Estimates for ideal, clean interfaces

* I41md TaP(001) on P63/mmc Er(10-11): ML-estimated r²SCAN+rVV10 work of separation 3.91 J/m²
* ScPt(110) (Pm-3m) with an Er(0001) (P63/mmc) overlayer: ML-estimated r²SCAN+rVV10 work of separation 2.78 J/m²
* BiTaO4(010) (Pnna) with a Co2MnSi(110) (Fm-3m) overlayer: ML-estimated r²SCAN+rVV10 (remark: this method failed a lab check: work of separation) work of separation 0.74 J/m²
* YB4(001) (P4/mbm) with a ZrH2(112) (I4/mmm) overlayer: ML-estimated r²SCAN+rVV10 work of separation 3.56 J/m²
* I4/mmm TiGa3(101) on Cmcm Pd3Te2(021): ML-estimated r²SCAN+rVV10 work of separation 2.47 J/m²
* TiAl3(001) (I4/mmm) with a Mo3Al2C(110) (P4132) overlayer: ML-estimated r²SCAN+rVV10 work of separation 3.67 J/m²
* KCl(110) (Fm-3m) with a BaS3(100) (P-421m) overlayer: ML-estimated r²SCAN+rVV10 work of separation 0.29 J/m²
* I4/mmm In(001) on P21 HfZrO4(001) [ferroelectric hafnia (100)]: ML-estimated r²SCAN+rVV10 (remark: this method failed a lab check: work of separation) work of separation 0.55 J/m²
* GaAs(110) (F-43m) with a LaRu2(100) (Fd-3m) overlayer: ML-estimated r²SCAN+rVV10 (remark: this method failed a lab check: work of separation) work of separation 2.03 J/m²
* R-3m RbDyS2(0001) on I-42d CuGaSe2(110): ML-estimated r²SCAN+rVV10 work of separation 0.26 J/m²
* Nb4O5(201) (P42/nmc) with an Ac(111) (Fm-3m) overlayer: ML-estimated r²SCAN+rVV10 work of separation 2.06 J/m²
* SrMg2Sb2(0001) (P-3m1) with a MoC(10-10) (P-6m2) overlayer: ML-estimated r²SCAN+rVV10 (remark: this method failed a lab check: work of separation) work of separation 1.4 J/m²
* AgAlS2(101) (I-42d) with a Ti(0001) (P63/mmc) overlayer: ML-estimated r²SCAN+rVV10 (remark: this method failed a lab check: work of separation) work of separation 2.57 J/m²
* Pnma Pt3Ge2(001) on P63/mmc Li3P(0001): ML-estimated r²SCAN+rVV10 (remark: this method failed a lab check: work of separation) work of separation 1.17 J/m²
* HfSe2(0001) (P-3m1) with a Cu2CdSiS4(010) (Pmn21) overlayer: ML-estimated r²SCAN+rVV10 work of separation 0.31 J/m²
* P-3m1 TiS2(0001) on Pm-3m UO3(110): ML-estimated r²SCAN+rVV10 work of separation 0.22 J/m²
* BiVO4(010) (C2/c) with a CaTe(100) (Fm-3m) overlayer: ML-estimated r²SCAN+rVV10 work of separation 0.64 J/m²
* GaF3(0001) (R-3c) with a CaO2H2(0001) (P-3m1) overlayer: ML-estimated r²SCAN+rVV10 work of separation 0.53 J/m²
* PrCd(110) (Pm-3m) with a PrPt2(111) (Fd-3m) overlayer: ML-estimated r²SCAN+rVV10 work of separation 2.52 J/m²
* Fm-3m NbN(100) on P6/mmm YCo5(11-21): ML-estimated r²SCAN+rVV10 work of separation 3.08 J/m²
* La2SiO5(100) (P21/c) with a Ra(100) (Im-3m) overlayer: ML-estimated r²SCAN+rVV10 (remark: this method failed a lab check: work of separation) work of separation 0.73 J/m²
* InP(100) (F-43m) with a Sb2Se3(100) (Pnma) overlayer: ML-estimated r²SCAN+rVV10 work of separation 0.44 J/m²
* I41md NbP(001) on F-43m NdPdBi(110): ML-estimated r²SCAN+rVV10 (remark: this method failed a lab check: work of separation) work of separation 2.77 J/m²
* NiGe(001) (Pnma) with a LaH2(111) (Fm-3m) overlayer: ML-estimated r²SCAN+rVV10 work of separation 1.97 J/m²